Surrogate-model predictions

We ran estimated HSE06 on a K_i interstitial beside the O vacancy in monoclinic HfO2 and found that its binding energy for E_F pinned at the conduction band's bottom is 1.29 eV.
We ran surrogate HSE06 on the Si_N-Te_N complex in β-Si3N4 and found that its binding energy (positive if they attract) (Si_N(-1) + Te_N(-1) → Si_N–Te_N(-2)) is 0.51 eV.
We ran ML-HSE06 on Nb on Zn's site next to Te on O's site in wurtzite ZnO and found that its binding energy (positive if they attract) (Nb_Zn(+2) + Te_O(0) → Nb_Zn–Te_O(+2)) is 0.24 eV.
We ran ML-predicted HSE06 on the nearest-neighbour pair of N on the O sublattice and a single Cu atom replacing Zr in HfZrO4 (Pc) (an ordered alloy) and found that its equilibrium binding energy at the host's own trapped hole's level is 2.28 eV.
When a nearest-neighbor pair of Cl substituting for N and Cd on the Ga site in wurtzite GaN (P63mc) is calculated with estimated HSE06, the charge-neutral pair binding energy is 3.79 eV.
When a nearest-neighbor pair of a Se_Te substitution and F on the Te site in zinc-blende CdTe is calculated with surrogate HSE06, the energy gain upon F_Te(-1) + Se_Te(0) → F_Te–Se_Te(-1) is 0.16 eV.
When the 1NN complex of a single B atom replacing Mg with the Sr_Mg substitutional defect in rock-salt MgO is calculated with surrogate HSE06, the defect-pair binding energy for B_Mg(0) + Sr_Mg(0) → B_Mg–Sr_Mg(0) is 0.52 eV.
When Li on Al's site next to a vacancy of O in α-Al2O3 is calculated with surrogate HSE06, the Fermi-level-dependent binding energy at mid-gap is 2.03 eV.
When the Cu_i defect in the first coordination shell of substitutional Al on the Zr site in monoclinic ZrO2 is calculated with estimated HSE06, the reaction energy gain for Al_Zr(-1) + Cu_i(-1) → Al_Zr–Cu_i(-2) is 0.46 eV.
When S on O's site next to interstitial F in crystalline InGaZnO4, with Ga and Zn ordered in rows is calculated with ML-estimated HSE06, the pair binding energy for a Fermi level at mid-gap is 0.96 eV.
When one Cu atom in an interstitial position with Li at an interstitial site as its nearest neighbour in silicon is calculated with ML-HSE06, the binding energy (positive if they attract) (between neutral defects) is 0.41 eV.
When a complex of Zn substituting for W and the S vacancy in 2H-WS2 is calculated with surrogate HSE06, the binding energy of the complex formed via Zn_W(-1) + v_S(0) → Zn_W–v_S(-1) is 1.05 eV.
We ran estimated HSE06 on a Mn_i interstitial paired with a Na atom at an interstitial site in fluorite CaF2 and found that its binding energy, neutral complex from neutral partners is 1.75 eV.
We ran ML-estimated HSE06 on the Ga-on-Al substitution as a nearest neighbour of one Al atom in place of a host N atom in wurtzite AlN and found that its binding energy (positive if they attract) (between neutral defects) is 0.59 eV.
We ran ML-HSE06 on a nearest-neighbor pair of a Ni_i interstitial and an In atom occupying a La site in rhombohedral LaAlO3 (R-3c) and found that its binding energy (attraction positive) for In_La(0) + Ni_i(0) + 2 e⁻ → In_La–Ni_i(-2) is 0.8 eV.
We ran surrogate HSE06 on a Mn_Si substitution beside a Hf atom occupying a Si site in sinoite (Si2N2O) and found that its binding energy (positive if they attract) (Hf_Si(0) + Mn_Si(-1) → Hf_Si–Mn_Si(-1)) is 0.38 eV.